{"compound": "Ba6Zr2Al3GaCu6", "space_group": "Pmm2", "method": "ML-r²SCAN", "resistivity times mean free path along best axis [×10⁻¹⁶ Ω m²]": 22.4}
{"compound": "Sb2NP", "space_group": "Pm", "method": "ML-r²SCAN+rVV10", "resistivity times mean free path along best axis [×10⁻¹⁶ Ω m²]": 70}
{"compound": "LaIn2S4", "space_group": "Imma", "method": "ML-r²SCAN", "resistivity times mean free path along best axis [×10⁻¹⁶ Ω m²]": 30.4}
{"compound": "Hf3GeO", "space_group": "Cmcm", "method": "ML-r²SCAN", "resistivity times mean free path along best axis [×10⁻¹⁶ Ω m²]": 17.8}